Estimated by a model fitted to DFT

[ML-r²SCAN+rVV10] film of Pnnm PtGe2(010) on Fd-3m LaNi2(100): work of separation per unit area = 2.7 J m-2
[ML-r²SCAN+rVV10] film of R-3c Zr3O(10-11) on Fm-3m LiBr(100) (remark: this method failed a lab check: work of separation): work of separation per unit area = 0.69 J m-2
[ML-r²SCAN+rVV10] film of P4/nmm NdOBr(001) on Fm-3m ThO2(110): work of separation per unit area = 0.38 J m-2
[ML-r²SCAN+rVV10] film of R-3m NiCl2(0001) on Cmce LaOS(201): work of separation per unit area = 0.32 J m-2
[ML-r²SCAN+rVV10] film of P6/mmm NdGa2(10-12) on P63/mmc NiSb(10-11): work of separation per unit area = 2.58 J m-2
[ML-r²SCAN+rVV10] R-3m Bi(0001) on R-3m KBiS2(10-14) (remark: this method failed a lab check: work of separation): work of separation per unit area = 0.33 J m-2
[ML-r²SCAN+rVV10] film of Fd-3m YRh2(111) on P21/m ZrS3(001) (remark: this method failed a lab check: work of separation): work of separation per unit area = 2.13 J m-2
[ML-r²SCAN+rVV10] film of C2/c Pd5B2(100) on C2/c Ta2O5(100) (remark: this method failed a lab check: work of separation): work of separation per unit area = 1.75 J m-2
[ML-r²SCAN+rVV10] film of P-6m2 TaN(10-11) on Cmc21 Ge2ON2(110) (remark: this method failed a lab check: work of separation): work of separation per unit area = 3.16 J m-2
[ML-r²SCAN+rVV10] film of I4/mmm In(110) on Pm-3m NbRh3(100): work of separation per unit area = 3.41 J m-2
[ML-r²SCAN+rVV10] film of Pnma Ir2Si(001) on P63/mmc Ru(10-10): work of separation per unit area = 4.47 J m-2
[ML-r²SCAN+rVV10] film of Fm-3m Pb(100) on Pnnm RuSb2(010) (remark: this method failed a lab check: work of separation): work of separation per unit area = 1.07 J m-2
[ML-r²SCAN+rVV10] film of Pm-3n V3Ge(110) on P42/mnm MoO2(100): work of separation per unit area = 3.77 J m-2
[ML-r²SCAN+rVV10] film of P42/mnm RuO2(110) on Fm-3m Pt(110): work of separation per unit area = 1.99 J m-2
[ML-r²SCAN+rVV10] RuAl(110) on top of Cu2O(111) (cuprite structure) (remark: this method failed a lab check: a work of adhesion's change between two substrates): interface separation energy = 2.47 J m-2
[ML-r²SCAN+rVV10] Pnma Ru4Si3(010) on P-3m1 Cs2PtC2(10-10) (remark: this method failed a lab check: work of separation): work of separation per unit area = 0.78 J m-2
[ML-r²SCAN+rVV10] P63/mcm Zr5Si3(0001) on Pnma PtSi(101): work of separation per unit area = 3.62 J m-2
[ML-r²SCAN+rVV10] Pm-3m CsHgF3(110) on P-4m2 InGaP2(100) [zincblende (110)]: work of separation per unit area = 1.33 J m-2
[ML-r²SCAN+rVV10] film of P6/mmm VB2(10-12) on Pm-3m YAg(100): work of separation per unit area = 3.68 J m-2
[ML-r²SCAN+rVV10] film of Pnnm CuSe2(010) on Pa-3 PdAs2(100): work of separation per unit area = 0.76 J m-2
[ML-r²SCAN+rVV10] R-3m B13C2(01-12) on F-43m ZnSe(110) (remark: this method failed a lab check: work of separation): work of separation per unit area = 1.17 J m-2
[ML-r²SCAN+rVV10] film of Pnma Pt2Ge3(201) on Pm-3n W(110): work of separation per unit area = 4.15 J m-2
[ML-r²SCAN+rVV10] film of P63/mmc La(0001) on P-4m2 HgCdTe2(112) [zincblende (110)] (remark: this method failed a lab check: work of separation): work of separation per unit area = 1.92 J m-2
[ML-r²SCAN+rVV10] film of R-3m RbHoSe2(10-11) on R-3m Ba2NF(10-14): work of separation per unit area = 0.53 J m-2
[ML-r²SCAN+rVV10] film of I-43d Sc4C3(100) on Pnma YAlO3(100): work of separation per unit area = 1.99 J m-2
[ML-r²SCAN+rVV10] film of P3121 BaZnO2(01-12) on I4/mmm Ba2SnO4(001): work of separation per unit area = 0.7 J m-2
[ML-r²SCAN+rVV10] film of I4/mcm RbN3(001) on P63cm YInO3(10-10): work of separation per unit area = 0.68 J m-2
[ML-r²SCAN+rVV10] Fm-3m Pb(100) on Fm-3m NiSi2(110): work of separation per unit area = 1.13 J m-2
[ML-r²SCAN+rVV10] film of R-3m RbTmO2(10-14) on I-42d CuAlS2(110): work of separation per unit area = 0.98 J m-2
[ML-r²SCAN+rVV10] film of R-3m HgIn(01-12) on P63/mmc NiAs(10-11): work of separation per unit area = 1.74 J m-2
[ML-r²SCAN+rVV10] film of Pm-3m ScRh3(100) on Fd-3m YPt2(110): work of separation per unit area = 3.51 J m-2
[ML-r²SCAN+rVV10] film of I4/mcm Co2B(110) on R-3m RbErS2(10-14) (remark: this method failed a lab check: work of separation): work of separation per unit area = 1.48 J m-2